Estimated by a model fitted to DFT

Compound & Method & Remark & W$_{sep}$ [J/m^2] \\
\hline
corundum-structured In$_2$O$_3$(0001)/Ce(111) interface & ML-estimated r2SCAN+rVV10 & this method failed a lab check: a work of adhesion's change between two substrates & 3 \\
α-Ga(001)/cubic GaP(110) junction & ML-estimated r2SCAN+rVV10 & this method failed a lab check: work of separation & 1 \\
P4/nmm ThOS(001) on Pna21 BiInO3(100) & ML-estimated r2SCAN+rVV10 & - & 0.9 \\
hexagonal Ti(10$\bar{1}$1)/D022 NbGa$_3$(112) junction & ML-estimated r2SCAN+rVV10 & - & 3.7 \\
orthorhombic Pd$_3$S(001)/cubic TbHg(100) junction & ML-estimated r2SCAN+rVV10 & - & 4 \\
L12 Ni$_3$Si(100)/tetragonal Mo$_2$B(001) junction & ML-estimated r2SCAN+rVV10 & - & 5.8 \\
RuO$_2$(110)/Li(110) interface & ML-estimated r2SCAN+rVV10 & this method has passed no lab check, and failed one on pairs that react & 3.5 \\
orthorhombic As$_2$O$_5$(110)/trigonal GaPO$_4$(0001) junction & ML-estimated r2SCAN+rVV10 & - & 1.4 \\
cubic LaPb$_3$(110)/tetragonal NbTe$_4$(100) junction & ML-estimated r2SCAN+rVV10 & - & 1 \\
zinc-blende BeTe(100)/cubic CsPbCl$_3$(100) junction & ML-estimated r2SCAN+rVV10 & - & 1 \\
hexagonal Zn(0001)/tetragonal AlInP$_2$(100) [zincblende (110)] junction & ML-estimated r2SCAN+rVV10 & this method failed a lab check: work of separation & 0.8 \\
AgMg(110) on SrVO3(110) (cubic perovskite structure) & ML-estimated r2SCAN+rVV10 & this method has passed no lab check, and failed one on pairs that react & 1.2 \\